Machine-learning estimates, not calculations

{"compound": "monoclinic ZrO2", "system": "Mo_Zr–V_Zr complex in charge state -2", "method": "estimated r2SCAN", "activation energy for migration [eV]": 3.2}
{"compound": "silicon", "system": "nearest-neighbor pair of a nitrogen atom at an interstitial site and platinum on the silicon site", "method": "ML-predicted HSE06", "remark": "shallow levels aren't counted", "transition level above valence band (0/-1) [eV]": 0.69}
{"compound": "wurtzite AlN", "system": "Zr_Al-Cr_i pair", "method": "ML-HSE06", "pair binding energy (Zr_Al(-1) + Cr_i(0) → Zr_Al–Cr_i(-1)) [eV]": 1.5}
{"compound": "wurtzite GaN", "system": "nearest-neighbor pair of Y on the Ga site and Mg in place of one Ga atom", "method": "surrogate HSE06", "binding energy for E_F pinned at the conduction band's bottom [eV]": 0.01}
{"compound": "C", "space_group": "Fd-3m", "system": "interstitial Cr diffusion, diamond-cubic, charge 0", "method": "estimated r2SCAN", "hopping barrier for long-range diffusion [eV]": 2.66}
{"compound": "sapphire (Al2O3)", "system": "Ti occupying one Al site directly beside substitutional P on the Al site", "method": "estimated HSE06", "binding energy of the complex formed via P_Al(0) + Ti_Al(0) → P_Al–Ti_Al(0) [eV]": 0.71}
{"compound": "cassiterite (SnO2)", "system": "C on O's site next to interstitial Na", "method": "ML-HSE06", "binding energy of the +7 complex [eV]": -1.7}
{"compound": "4H-SiC", "system": "interstitial Na atom paired with Li substituting for C at nearest-neighbour distance", "method": "ML-predicted HSE06", "binding energy (positive if they attract) (Fermi level at the valence band's top) [eV]": -0.15}
{"compound": "monoclinic Ga2O3", "system": "Cl on O's site next to P on Ga's site", "method": "ML-HSE06", "binding energy (positive if they attract) (Cl_O(+1) + P_Ga(0) → Cl_O–P_Ga(+1)) [eV]": 0.38}
{"compound": "diamond-cubic Ge", "system": "complex of substitutional Bi on the Ge sublattice and a Cu_i interstitial", "method": "ML-predicted HSE06", "remark": "shallow levels aren't counted", "+2/0 ionization level above the VBM [eV]": 0.61}
{"compound": "bulk 2H-WSe2", "system": "nearest-neighbour pair of the Sb_W substitutional defect and Al on the W sublattice", "method": "ML-HSE06", "complex binding energy for total charge -3 [eV]": -0.7}
{"compound": "α-quartz SiO2", "space_group": "P3221", "system": "substitutional N on the O site next to the Zn_Si substitutional defect", "method": "surrogate HSE06", "binding energy (positive if they attract) (N_O(-1) + Zn_Si(-2) → N_O–Zn_Si(-3)) [eV]": -1.99}